Approximate values from a learned model for possibly hypothetical materials.

When tetragonal K2MgH4(001) covered by cubic Ca3BiN(100) is calculated with ML-r²SCAN+rVV10, the interface dipole is 1.43 eV.
We ran ML-r²SCAN+rVV10 on cubic BaO(100) covered by hexagonal Zr(10-11) and found that its interface dipole is 3.10 eV.
We ran ML-r²SCAN+rVV10 on orthorhombic SrSnO3(001) covered by tetragonal LaOF(100) and found that its interface dipole is -1.58 eV.
When Fm-3m MgO(100) on P-3m1 CaZn2P2(0001) is calculated with ML-r²SCAN+rVV10, the interface dipole is -1.27 eV.
When monoclinic XeF3(11-1) covered by tetragonal BaTiO3(100) is calculated with ML-r²SCAN+rVV10, the interface dipole is -0.63 eV.
We ran ML-r²SCAN+rVV10 on P-3m1 MgBr2(0001) on P21/c XeF4(10-2) and found that its interface dipole is 0.07 eV.
When orthorhombic Al2TiO5(010) covered by cubic InSb(110) is calculated with ML-r²SCAN+rVV10, the interface dipole is -0.58 eV.
When chalcopyrite AgGaTe2(110) covered by tetragonal Li2CN2(213) is calculated with ML-r²SCAN+rVV10, the interface dipole is -1.16 eV.
When hexagonal BaAgSb(10-10) covered by orthorhombic LaAsTe(100) is calculated with ML-r²SCAN+rVV10, the interface dipole is -1.00 eV.
When sulvanite-type Cu3TaTe4(110) covered by tetragonal SnO(001) is calculated with ML-r²SCAN+rVV10, the interface dipole is -0.32 eV.
We ran ML-r²SCAN+rVV10 on hexagonal BN(0001) covered by hexagonal YB2(10-11) and found that its interface dipole is 0.66 eV.
We ran ML-r²SCAN+rVV10 on cubic Ca3SnO(110) covered by cubic ScN(100) and found that its interface dipole is 1.10 eV.